Estimates for ideal, clean interfaces

With estimated r2SCAN+rVV10, we obtain for a CuPd(110)/MgF2(100) (rutile structure) stack (remark: this method failed a lab check: a work of adhesion's change between two substrates) an interface separation energy of 0.42 J/m^2.
With estimated r2SCAN+rVV10, we obtain for Ni3Se2(11-20) grown on t-ZrO2(100) (remark: this method failed a lab check: work of separation) a work of separation per unit area of 1.6 J/m^2.
With estimated r2SCAN+rVV10, we obtain for NiGe(001) grown on LaGa2(10-12) a work of separation per unit area of 2.2 J/m^2.
Calculations on TbMg(100) grown on CaNb2O4(010) with estimated r2SCAN+rVV10 (remark: this method failed a lab check: work of separation) yield a work of separation per unit area of 1.58 J/m^2.
With estimated r2SCAN+rVV10, we obtain for MgSiAs2(001) grown on rhombohedral CuAlO2(01-12) a work of separation per unit area of 1.03 J/m^2.
Calculations on PtSi(100) grown on TaO2(101) with estimated r2SCAN+rVV10 yield a work of separation per unit area of 2.14 J/m^2.
With estimated r2SCAN+rVV10, we obtain for TiAl3(101) grown on Ti5Te4(110) a work of separation per unit area of 1.6 J/m^2.
With estimated r2SCAN+rVV10, we obtain for CdP2(010) grown on cubic ZnS(110) a work of separation per unit area of 0.5 J/m^2.
With estimated r2SCAN+rVV10, we obtain for LaRh(111) grown on LaS(100) a work of separation per unit area of 1.26 J/m^2.
With estimated r2SCAN+rVV10, we obtain for Ca3VN3(010) grown on ZnGeO3(0001) a work of separation per unit area of 2.03 J/m^2.
Calculations on P63/mmc Ti2AlN(0001) on P-3m1 SrMg2N2(0001) with estimated r2SCAN+rVV10 (remark: this method failed a lab check: work of separation) yield a work of separation per unit area of 1.25 J/m^2.
Calculations on CaMg2As2(0001) grown on Sm2O2S(0001) with estimated r2SCAN+rVV10 yield a work of separation per unit area of 0.91 J/m^2.
Calculations on Cd(0001) on PbO(001) (litharge structure) with estimated r2SCAN+rVV10 (remark: this method failed a lab check: a work of adhesion's change between two substrates) yield an interface separation energy of 0.42 J/m^2.
Calculations on CoAl2O4(111) grown on K2PdCl6(111) with estimated r2SCAN+rVV10 yield a work of separation per unit area of 0.53 J/m^2.
Calculations on an Os(0001)/NaTaO3(001) (orthorhombic perovskite structure) stack with estimated r2SCAN+rVV10 (remark: this method failed a lab check: a work of adhesion's change between two substrates) yield an interface separation energy of 1.14 J/m^2.
Calculations on TaN(10-10) (P-62m) grown on Al5C3N(0001) with estimated r2SCAN+rVV10 (remark: this method failed a lab check: work of separation) yield a work of separation per unit area of 2.77 J/m^2.
Calculations on P-6m2 TaN(10-11) on R-3m NaTmS2(10-14) with estimated r2SCAN+rVV10 (remark: this method failed a lab check: work of separation) yield a work of separation per unit area of 2.26 J/m^2.
Calculations on AlN(11-20) grown on Sr3V2O8(0001) with estimated r2SCAN+rVV10 yield a work of separation per unit area of 1.18 J/m^2.
With estimated r2SCAN+rVV10, we obtain for YScO3(100) grown on Sb2S3(100) a work of separation per unit area of 0.57 J/m^2.
Calculations on InGaSb2(001) [zincblende (100)] grown on InSb(100) with estimated r2SCAN+rVV10 yield a work of separation per unit area of 1.57 J/m^2.
Calculations on Cu6Sn5(100) grown on PdTe(10-10) with estimated r2SCAN+rVV10 yield a work of separation per unit area of 1.32 J/m^2.
With estimated r2SCAN+rVV10, we obtain for Os(10-11) grown on ZnSiN2(010) (remark: this method failed a lab check: work of separation) a work of separation per unit area of 3 J/m^2.
Calculations on Pt2Si(112) grown on Ba2MgWO6(110) with estimated r2SCAN+rVV10 (remark: this method failed a lab check: work of separation) yield a work of separation per unit area of 1.34 J/m^2.
Calculations on ScSi(001) grown on CaHBr(001) with estimated r2SCAN+rVV10 (remark: this method failed a lab check: work of separation) yield a work of separation per unit area of 0.35 J/m^2.